Approximate values from a learned model for materials that may not exist

- amorphous Ga0.57Al0.32Sn0.11O1.555: ML-r2SCAN (remark: a learned potential made the glass) static dielectric constant 10.9